Surrogate-model predictions for materials that may not exist (not calculations).

Calculations on Cs2K3Rb6Sc3P16 [No. 72] with ML-r²SCAN+rVV10 shifted to the HSE06 gap yield an ideal solar conversion efficiency of a 0.5 micron thick PV cell without phonon-assisted absorption of 15.6 %.
Calculations on SrBiS2I [No. 63] with ML-r²SCAN shifted to the HSE06 gap + SOC yield an ideal solar conversion efficiency of a 0.5 micron thick PV cell without phonon-assisted absorption of 19.0 %.